Within ML-HSE06 hybrid DFT, ReAl26P27 (F-43m) is found to have a predicted E_gap of 0.95 eV.
Within ML-G0W0 with spin-orbit coupling, Na3CePu2S6 (C2/m) is found to have a predicted E_gap of 2.15 eV.
Rb2PtO3 (P63/m) was studied in ML-HSE06 hybrid DFT, where its predicted E_gap equals 2.55 eV.
Within ML-HSE06 hybrid DFT, C26H20CoN10S2 (C2/m) is found to have a predicted E_gap of 3.35 eV.
Within ML-HSE06 hybrid DFT, BeCdTeSe (R3m) is found to have a predicted E_gap of 2.03 eV.
BaNdCuTe3 (Cmcm) was studied in ML-DD-r2SCANH with spin-orbit coupling (remark: 4f levels left out), where its predicted E_gap equals 1.23 eV.
Within ML-HSE06 hybrid DFT, Ba2RhNbO6 (Fm-3m) is found to have a predicted E_gap of 2.80 eV.
Within ML-HSE06 hybrid DFT, MnCa3O4 (Pm-3m) is found to have a predicted E_gap of 4.04 eV.
CsRbCa2Cl6 (Pmn2_1) was studied in ML-HSE06 hybrid DFT, where its predicted E_gap equals 6.75 eV.
Within ML-HSE06 hybrid DFT, SbP3Br3F9 (P-1) is found to have a predicted E_gap of 4.42 eV.
Eu2(CNa2)F2 (P-3m1) was studied in ML-HSE06 hybrid DFT, where its predicted E_gap equals 0.33 eV.
Within ML-HSE06 hybrid DFT, lacunar spinel GaNb4S8 is found to have a predicted E_gap of 0.17 eV.
Within ML-DD-r2SCANH with spin-orbit coupling, Be5O3Se2 (I-4m2) is found to have a predicted E_gap of 4.72 eV.
C35H24Hf2O14Rh2 (P-1) was studied in ML-HSE06 hybrid DFT, where its predicted E_gap equals 2.87 eV.
Nb2WMo2O14 (C2/c) was studied in ML-HSE06 hybrid DFT, where its predicted E_gap equals 3.20 eV.
Nb2SiTe4 (P2_1/c) was studied in ML-HSE06 hybrid DFT, where its predicted E_gap equals 0.27 eV.
Within ML-HSE06 hybrid DFT, C6Na11N3O3 (P21) is found to have a predicted E_gap of 2.63 eV.
SrAgCdGaSe4 (I-4) was studied in ML-HSE06+D3, where its predicted E_gap equals 1.45 eV.
Cs3Hg2Cl7 (I4/mmm) was studied in ML-HSE06 hybrid DFT, where its predicted E_gap equals 1.52 eV.
Ag2AlBO4 (Pc) was studied in ML-HSE06 hybrid DFT, where its predicted E_gap equals 2.58 eV.
Within ML-HSE06 hybrid DFT, PdRuSi2Te2 (P2_1/c) is found to have a predicted E_gap of 0.32 eV.
Li3UN3 (I4mm) was studied in ML-GW (G0W0@r2SCAN), where its predicted E_gap equals 2.23 eV.
Ag3(VO4)2 (C2/c) was studied in ML-HSE06 hybrid DFT, where its predicted E_gap equals 1.45 eV.
Within ML-HSE06 hybrid DFT, SrLaGa2Ge (P63/mmc) is found to have a predicted E_gap of 0.00 eV.
Ca3Mg2Al (Cmmm) was studied in ML-HSE06 hybrid DFT, where its predicted E_gap equals 0.00 eV.
TiGe2O6 (P1) was studied in ML-HSE06 hybrid DFT, where its predicted E_gap equals 5.33 eV.
Within ML-HSE06 hybrid DFT, Ca23CrHf4O32 (P2/m) is found to have a predicted E_gap of 2.74 eV.
HfBeBi3Te5 (P1) was studied in ML-HSE06 hybrid DFT, where its predicted E_gap equals 0.00 eV.
Bi3InSe6 (R3m) was studied in ML-HSE06 hybrid DFT, where its predicted E_gap equals 0.86 eV.
Within ML-HSE06 hybrid DFT, Li12Nb3Al9As4Pt48 (P-1) is found to have a predicted E_gap of 0.00 eV.
LaMg2Co2Bi2Sb3 (Imm2) was studied in ML-GW (G0W0@r2SCAN), where its predicted E_gap equals 0.23 eV.
Hf4MnFe4Co3Ge8 (I-4m2) was studied in ML-HSE06 hybrid DFT, where its predicted E_gap equals 0.00 eV.